Output of a DFT surrogate for known or invented materials (not simulated directly):

Calculations on Cu3MnO4 (space group P-43m) with ML-r2SCAN yield a θD of 334 K. With ML-r2SCAN, we obtain for La4O3Ga (space group Pmm2) a θD of 283 K. With ML-r2SCAN, we obtain for Mn3Pt7Au2 (space group Pbam) a θD of 275 K. With ML-r2SCAN, we obtain for TiCr5Ga2 (space group P-4m2) a θD of 470 K.